Surrogate-model predictions for known or invented materials (not simulated directly).

When a (010)-oriented surface of Mn₃SiN (Cmcm) is calculated with ML-DFT-r2SCAN, the specific surface energy is 1.62 J/m2.